ML estimates for materials that may not exist:

ML-DFT (r2SCAN) run on Ba3ZnTa2O9 [P-3m1] finished: mean energy of the longitudinal polar phonons = 67.8 meV
ML-DFT (r2SCAN) run on BaSr₃BiAuO₇ [P1̄, triclinic] finished: mean energy of the longitudinal polar phonons = 42.1 meV
ML-DFT (r2SCAN) run on InAsO4 [Ibam] finished: mean energy of the longitudinal polar phonons = 55.9 meV
ML-r2SCAN+rVV10 and r2SCAN run on Ba₂YAlS₅ [Cmc2₁, orthorhombic] finished: mean energy of the longitudinal polar phonons = 32.7 meV
ML-DFT (r2SCAN) run on ThSn₇O₁₆ [Immm, orthorhombic] finished: mean energy of the longitudinal polar phonons = 67.9 meV
ML-r2SCAN+rVV10 and r2SCAN run on Cs₂YLuMo₄O₁₆ [Cmcm, orthorhombic] finished: mean energy of the longitudinal polar phonons = 40.8 meV
ML-DFT (r2SCAN) run on Sr₂P₂Se₆ [P2₁/c, monoclinic] finished: mean energy of the longitudinal polar phonons = 20.0 meV
ML-DFT (r2SCAN) run on RaLa₂Sc₂O₇ [P4₂/mnm, tetragonal] finished: mean energy of the longitudinal polar phonons = 63.1 meV
ML-DFT (r2SCAN) run on SrSnAs₂ [I4̄2d, tetragonal] finished: mean energy of the longitudinal polar phonons = 17.6 meV
ML-DFT (r2SCAN) run on ZrNbN3 [P-31m] finished: mean energy of the longitudinal polar phonons = 75.2 meV
ML-r2SCAN+rVV10 and r2SCAN run on BiTeCl [P63mc] finished: mean energy of the longitudinal polar phonons = 19.3 meV
ML-DFT (r2SCAN) run on ZrGeSe₂O₂ [P2₁/c, monoclinic] finished: mean energy of the longitudinal polar phonons = 43.5 meV
ML-DFT (r2SCAN) run on KPrTiO₄ [P4/nmm, tetragonal] finished: mean energy of the longitudinal polar phonons = 64.4 meV
ML-DFT (r2SCAN) run on Na₆Pa₂B₂S₁₁ [Pnma, orthorhombic] finished: mean energy of the longitudinal polar phonons = 28.2 meV
ML-DFT (r2SCAN) run on LiK2PdF5 [Amm2] finished: mean energy of the longitudinal polar phonons = 37.7 meV
ML-DFT (r2SCAN) run on BaTm₂CaO₅ [Pnma, orthorhombic] finished: mean energy of the longitudinal polar phonons = 60.5 meV